Estimates from a network trained on simulations for possibly hypothetical materials (not calculations).

ML-DFT (r2SCAN) run on Cr3Ga7 (Im-3m) finished: lateral contraction ratio ν = 0.22
ML-DFT (r2SCAN) run on OScY2Zn (P4/mmm) finished: lateral contraction ratio ν = 0.22
ML-DFT (r2SCAN) run on Zr2PtNi3 (R-3m) finished: lateral contraction ratio ν = 0.31
ML-DFT (r2SCAN) run on As4Sc2Zr (I4/mmm) finished: lateral contraction ratio ν = 0.29
ML-DFT (r2SCAN) run on Ca2Co8Cr2Hg (C2/c) finished: lateral contraction ratio ν = 0.32
ML-DFT (r2SCAN) run on La3PtRh2 (C2/c) finished: lateral contraction ratio ν = 0.38
ML-r2SCAN+rVV10 run on AgInMg2O4 (I-42m) finished: lateral contraction ratio ν = 0.40
ML-DFT (r2SCAN) run on Be2SeTe (I-42d) finished: lateral contraction ratio ν = 0.21
ML-DFT (r2SCAN) run on GaRh3Zr3 (Cmcm) finished: lateral contraction ratio ν = 0.39
ML-DFT (r2SCAN) run on Rh2TbTh (Pm-3m) finished: lateral contraction ratio ν = 0.42
ML-DFT (r2SCAN) run on Al2CaIr2NiZr3 (P6322) finished: lateral contraction ratio ν = 0.34
ML-r2SCAN+rVV10 run on C6H6HgCl2N4 (P21/c) finished: lateral contraction ratio ν = 0.34